Estimates from a network trained on simulations for possibly hypothetical materials (not first-principles results)

We ran ML-r2SCAN on amorphous Ba55Sr23Zr12Ti10 oxide (remark: a learned potential made the glass) and found that its static dielectric constant ε_0 is 17.